{"formula": "melt-quenched amorphous Si–Sb–Se–S (4 at.% Si, 9 at.% Sb, 24 at.% Se and 63 at.% S)", "xc": "ML-r2SCAN+D3", "remark": "a learned potential made the glass", "formation energy per atom (ΔE_f) [eV/atom]": 0.0}
{"formula": "Ba2CeFeO6", "sg": "Fm-3m", "xc": "ML-r2SCAN+U", "plasma energy [eV]": 1.8}